Surrogate-model predictions

* TaN(10-10) (P-6m2)/Zr5Al3C(10-10) (P63/mcm) interface: estimated r²SCAN+rVV10 work of separation 2.7 J/m²
* AuZn(110) (Pm-3m)/YGe3(010) (Cmcm) interface: estimated r²SCAN+rVV10 work of separation 2.4 J/m²